Estimates, from a fitted model

For each compound: ML-estimated bulk modulus [gigapascals]; ML-estimated average atomic volume [Å³]; ML-estimated total thermal conductivity [W/m·K]; ML-estimated polycrystalline shear modulus [GPa]
SrSiV$_2$O$_8$, 77 12.94 2.73 44.9
Zn2CrReO6, 192 10.30 4.11 76
ErFe2Si4, 153 14.35 6.5 88